Estimates, from a fitted model

# ML-estimated rigidity modulus [GPa]
Ta2Li4O7, 62
MgCsF3, 26.6
ZrHf6Ge6, 82
AlTi3B2, 121
Mn4Pr3Ge4, 47.9
Mn3Fe2Re3O12, 50
Mg0.296Zn0.444Fe0.18Co0.08Al1.99O4, 103
CrZrLaO5, 87
AgCdSb, 17.4
Ge0.9La0.1O1.971, 44.4
Ca2Ni6.7Pd0.3, 52
GaErO3, 85
hexagonal Ti3Si0.49Ge0.51C2 (P63/mmc), 134
Au5Pb3Cu8Dy3Gd2, 35.0
Ti3Al1.1C1.71N0.09, 124